## monolayer h-BN on TiC(100)
ML-r2SCAN+rVV10 results
unrelaxed work of separation: 0.40 J/m²

## monolayer PtSe2/Al(100) interface
ML-r2SCAN+rVV10 results
unrelaxed work of separation: 0.62 J/m²

## monolayer MoSSe (S side down)/V(110) interface
ML-r2SCAN+rVV10 results
unrelaxed work of separation: 2.48 J/m²

## monolayer Sb2Te3/Ni(100) interface
ML-r2SCAN+rVV10 results
unrelaxed work of separation: 2.68 J/m²

## monolayer GaS/Re(10-10) interface
ML-r2SCAN+rVV10 results
unrelaxed work of separation: 1.67 J/m²

## monolayer MoSi2N4/Pb(110) interface
ML-r2SCAN+rVV10 results
unrelaxed work of separation: 0.29 J/m²

## monolayer TiS3/HfSiS interface
ML-r2SCAN+rVV10 results
unrelaxed work of separation: 0.33 J/m²

## monolayer MoS2/Bi(01-12) interface
ML-r2SCAN+rVV10 results
unrelaxed work of separation: 0.36 J/m²

## monolayer h-BN/PdBi2 interface
ML-r2SCAN+rVV10 results
unrelaxed work of separation: 0.27 J/m²

## monolayer h-BN on ZrSiTe
ML-r2SCAN+rVV10 results
unrelaxed work of separation: 0.25 J/m²

## monolayer GaSe/NiAl(110) interface
ML-r2SCAN+rVV10 results
unrelaxed work of separation: 0.32 J/m²

## monolayer BiOI/Ga(010) interface
ML-r2SCAN+rVV10 results
unrelaxed work of separation: 0.26 J/m²